Surrogate-model predictions (not simulated directly):

According to ML-r²SCAN, tetragonal HgGa4P4S [I-4] has a mass per unit volume of 4.90 g/cm³. According to ML-r2SCAN+U+rVV10, rhombohedral FeB3O6 [R3c] has a mass per unit volume of 2.80 g/cm³. At the ML-r²SCAN level, rhombohedral Mg3Zn2Al2 [R-3m] shows a mass per unit volume of 3.38 g/cm³. At the ML-r2SCAN+U+rVV10 level, triclinic VFeSn2O8 [P1] shows a mass per unit volume of 5.86 g/cm³.